Surrogate-model predictions

{"compound": "Co (111) (Fm-3m) covered by CuMnAs (100) (P4/nmm)", "method": "estimated r²SCAN+rVV10", "separation work [J m⁻²]": 3.45}